crystal  space group  theory  remark  highest-frequency Γ mode without LO–TO splitting [cm-1]
Sc4FeIr  No. 15  ML-r2SCAN  without LO-TO splitting  276
Co7Pt3  No. 38  ML-r2SCAN  without LO-TO splitting  271
Sn2K3TaO6  No. 12  ML-r2SCAN  without LO-TO splitting  737
MgZn2FeSbO7  No. 123  ML-r2SCAN+U  without LO-TO splitting  732
PbBi6O12  No. 1  ML-r2SCAN  without LO-TO splitting  624
AuSiTe3  No. 162  ML-r2SCAN+rVV10  without LO-TO splitting  492
Rb3RuO4(OH)2·2H2O  No. 14  ML-r2SCAN  without LO-TO splitting  3729
PtTi2O6  No. 162  ML-r2SCAN+U  without LO-TO splitting  736